Machine-learning estimates for possibly hypothetical materials

[ML-r2SCAN] NbMoGa2 in P4/nmm, (001) surface: r2SCAN Ead(CO) = -0.7 eV
[ML-r²SCAN+rVV10] LiInGaAsS2 in Imm2, No. 44: mean linear CTE at 300 K = 8 ×10⁻⁶ K⁻¹
[ML-r²SCAN with HSE06 band edges] HfSn on AlAs(001) (remark: this method failed a lab check): Schottky barrier Φn = 0.7 eV
[ML-HSE06+D3] TaRe7Te8Se8F32 in P1: heat of formation = -1.8 eV/atom
[ML-r2SCAN] V (vanadium) in P6/mmm, No. 191, isolated Cu impurity: solution energy relative to the elemental solute = 0.3 eV
[ML-r2SCAN] Sr9Bi9Pt6Pb in P3m1, No. 156, (0001) face: γ_surf = 0.6 J/m^2
[ML-G0W0 with spin-orbit coupling] La3Ga5ZrO14 in P321: predicted energy gap = 6.1 eV
[ML-r²SCAN+rVV10 with HSE06 band edges] Al2GeSiTe6 in R-3, No. 148, zirconium at the silicon position (ZrSi), in the growth regime where the defect forms most readily (remark: further charges may be stable): defect formation energy at mid-gap = 0.9 eV